Estimates, from a fitted model

Columns: ML-estimated band gap [eV]; ML-estimated volume per atom [Å³]; ML-estimated highest phonon frequency [cm⁻¹]
CuYSnS3 1.64 21 305
Ho0.17Dy0.83FeO3 2.02 11.5 666
Mn3Sb2.4P0.6O10.5 2.94 12.0 912
OSb 2.00 18.1 561
Cs2La2Sb2S9 2.44 29 393
Ba0.7Ca0.3LiSbS3 2.23 24 397
CsScS2O6 (Pnma) 5.58 16.5 1088
La0.98Ce0.02I3 3.24 38 142
Au2C3N6 2.87 15.3 2322
Pb4I6O 2.23 36 279
ZnSnSb1.92Si0.08 0.40 31 281
Ti3Na2S7 0.98 20 416
ZnNa0.2Ag0.8ScTe3 (P21/m) 0.69 27 234
MgEu2As2 0.81 27 244
KNbGe2O7 4.12 14.9 1003
Nb2S6Pt 0.76 19.0 422
SnLaRbSe4 2.10 32 244
SnEuNa2S4 2.29 24 328
Na2SiMn4S13 1.98 21 567
NdNaSe2 2.84 27 177
Y0.21Tb0.79O0.7H1.6 2.97 11.4 1444
Ag3ClF6 3.26 15.2 648
CdLi6S19Sn6Zn3 2.86 23 420
MnAlRuS5 1.07 18.0 440